Task: estimate the ML-DFT-HSE06 result for Ni on Sc's site in BaSc2Si3O10 in P21/m (remark: further charges may be stable).
Answer: transition level above valence band (+1/0) 0.57 eV

Q: What does ML-r2SCAN with HSE06 band edges give for Ni_Zn in Zn2SiO4-II (remark: further charges may be stable)?
A: The transition level above valence band (+1/0) is 1.51 eV.

Task: estimate the ML-r2SCAN with HSE06 band edges result for interstitial Al in Lu3AlO6 in Cmc21 (remark: further charges may be stable).
Answer: transition level above valence band (+1/0) 5.26 eV

Q: What does ML-r2SCAN with HSE06 band edges give for As_Ge in orthorhombic Ru2Ge3 (remark: further charges may be stable)?
A: The transition level above valence band (+1/0) is 0.84 eV.

Q: What does ML-r2SCAN with HSE06 band edges give for O_i in monoclinic Mg2TcO4 in #12 (remark: further charges may be stable)?
A: The transition level above valence band (+1/0) is 0.82 eV.

Q: What does ML-r2SCAN with HSE06 band edges give for W_Nb in cubic Ba2GaNbO6 in #225 (remark: further charges may be stable)?
A: The transition level above valence band (+1/0) is 3.82 eV.

Task: estimate the ML-DFT-HSE06 result for F_Se in monoclinic BaAsSe3 in #14 (remark: further charges may be stable).
Answer: transition level above valence band (+1/0) 0.96 eV

Q: What does ML-DFT-HSE06 give for Te_i in cubic ordered ZnTe0.125Se0.875 in #216 (remark: further charges may be stable)?
A: The transition level above valence band (+1/0) is 0.47 eV.

Task: estimate the ML-DFT-HSE06 result for Si on Al's site in KNa2AlO3 in Pmmn (remark: further charges may be stable).
Answer: transition level above valence band (+1/0) 4.45 eV

Task: estimate the ML-r2SCAN with HSE06 band edges result for Mg_Cu in tetragonal Cu2BeSiSe4 in #121 (remark: further charges may be stable).
Answer: transition level above valence band (+1/0) 1.64 eV

Task: estimate the ML-r2SCAN with HSE06 band edges result for Se vacancy in BaAl2Se6 in Cmce (remark: further charges may be stable).
Answer: transition level above valence band (+1/0) 0.34 eV

Q: What does ML-r2SCAN+rVV10 with HSE06 band edges give for interstitial Bi in Sr2MgBi2 in Cmc21 (remark: further charges may be stable)?
A: The transition level above valence band (+1/0) is 0.44 eV.

Q: What does ML-DD-RSH-CAM give for Vac_Mo in rhombohedral ordered W1.5Mo0.5S7 in #146 (remark: further charges may be stable)?
A: The transition level above valence band (+1/0) is 0.27 eV.

Q: What does ML-DFT-HSE06 give for Zr_Sc in orthorhombic Sc3GaTe6 in #36 (remark: further charges may be stable)?
A: The transition level above valence band (+1/0) is 1.04 eV.

Q: What does ML-DFT-HSE06 give for S vacancy in C8H9NO4S in P-1 (remark: further charges may be stable)?
A: The transition level above valence band (+1/0) is 0.55 eV.

Task: estimate the ML-r2SCAN with HSE06 band edges result for Si_Ga in monoclinic ordered Ga0.75Al0.25N in #8 (remark: further charges may be stable).
Answer: transition level above valence band (+1/0) 3.70 eV